Read every value below as a machine-learned estimate of what the stated method would give, not as a calculation or measurement. Some random noise has been added.

Our surrogate r²SCAN+rVV10 estimate of the interfacial work of separation (both surfaces relaxed, impurity retained by the one that binds it more strongly) for Pd (111) deposited over carbon at an areal density of 6.1 nm^-2 on PtCoO2 (11-20) (remark: this method has passed no lab check, and failed one on pairs that react) is about 2.4 J m⁻².
If you need the impurity-modified work of separation for the Sn (100)-on-4H-type SiC (11-20) interface carrying 1 ML of oxygen (remark: not checked against measurements), surrogate r²SCAN gives 1.9 J m⁻².
Note on Rh (001) on quartz-type SiO2 (0001) with hydrogen at a dose of 9.7e14 cm^-2 where the two meet (remark: not checked against measurements): relaxed adhesion energy (work per area to split the interface, minimized over which surface keeps the impurity) with surrogate r²SCAN is 0.09 J m⁻².
[surrogate r²SCAN] The relaxed work of separation for an interface holding an amount of sulfur equivalent to 0.58 ML between Pt3Sn (111) and CaF2 (111) (remark: not checked against measurements) is about 0.14 J m⁻².
The surrogate r²SCAN+rVV10 functional places the work of separation (relaxed separated slabs minus the joined interface, per unit area, with the impurity on its preferred side) for W (110) on Ta-terminated tungsten carbide-type TaN (10-12) with 8.2e14 fluorine atoms per square centimetre where the two meet (remark: this method has passed no lab check, and failed one on pairs that react) at 1.7 J m⁻².
If you need the work of adhesion (energy per area to part the interface into relaxed surfaces, leaving the impurity where the energy is lower) for the Cr (110)-on-LiCl (001) interface carrying 13.6 carbon atoms per square nanometre (remark: this method failed a lab check: a work of adhesion's change between two substrates), surrogate r²SCAN+rVV10 gives about 0.5 J m⁻².
Our surrogate r²SCAN estimate of the interfacial work of separation for Mo (110)/Sr-terminated SrHfO3 (010) with 0.78 ML of zirconium between film and substrate (remark: not checked against measurements) is 1.0 J m⁻².
The surrogate r²SCAN relaxed film-substrate work of separation for the interface between In (101) and ScB2 (10-11) containing fluorine impurities at 9.6e14 cm⁻² (remark: not checked against measurements) is about 0.1 J m⁻².
Note on Ag (001) on corundum-type Al2O3 (0001) with 5.1e14 carbon atoms per square centimetre between them (remark: not checked against measurements): impurity-modified work of separation with surrogate r²SCAN is about 0.2 J m⁻².
The table lists the surrogate r²SCAN+rVV10 relaxed work of separation (impurity left on the energetically preferred surface) for K (110) on MgO (110) with an amount of hydrogen equivalent to 1.33 ML trapped beneath the film (remark: this method failed a lab check: a work of adhesion's change between two substrates) as 1.5 J m⁻².
The relaxed adhesion energy (work per area to split the interface, minimized over which surface keeps the impurity) for the interface between Ti (0001) and ZnF2 (100) containing 8.2e14 atoms/cm² of chlorine (remark: this method has passed no lab check, and failed one on pairs that react), according to surrogate r²SCAN+rVV10, is 0.9 J m⁻².
Our surrogate r²SCAN estimate of the relaxed work of separation (impurity left on the energetically preferred surface) for a layer of Sn (100) on a substrate of ReB2 (11-20) with sulfur impurities at 1.2e15 cm⁻² sandwiched between them (remark: not checked against measurements) is about 0.01 J m⁻².
Modelling the Rh (111)/La2SiO5 (100) stack with 0.82 ML of hydrogen between the layers (remark: not checked against measurements) with surrogate r²SCAN, one finds that the interfacial work of separation (both surfaces relaxed, impurity retained by the one that binds it more strongly) is 0.42 J m⁻².
The surrogate r²SCAN+rVV10 number for the relaxed separation energy per unit area of NaCl (001) coated with Au (001), with 7.7e14 atoms/cm² of magnesium at the boundary (remark: this method failed a lab check: a work of adhesion's change between two substrates) is 0.9 J m⁻².
For an overlayer of In (101) on VSi-terminated V3Si (001) with fluorine at 1/3 monolayer coverage at the buried interface (remark: not checked against measurements), the relaxed work of separation (impurity left on the energetically preferred surface) expected from surrogate r²SCAN is about 1.21 J m⁻².
When Sn (100)/OsB2 (210) with 0.17 ML of nitrogen between film and substrate (remark: this method has passed no lab check, and failed one on pairs that react) is treated with surrogate r²SCAN+rVV10, the work of adhesion (energy per area to part the interface into relaxed surfaces, leaving the impurity where the energy is lower) is about 1.7 J m⁻².
Q: What is the surrogate r²SCAN+rVV10 relaxed work of adhesion for the Pd (001)/corundum-type Al2O3 (11-20) stack with 5.6e14 atoms/cm² of nitrogen between the layers (remark: this method failed a lab check: a work of adhesion's change between two substrates)? A: 0.9 J m⁻².
Q: What is the surrogate r²SCAN interfacial work of separation (both surfaces relaxed, impurity retained by the one that binds it more strongly) for Ir (111) on α-silicon nitride-type Si3N4 (0001) with a sheet density of 5.8e14 carbon atoms per cm² trapped beneath the film (remark: not checked against measurements)? A: 2.2 J m⁻².
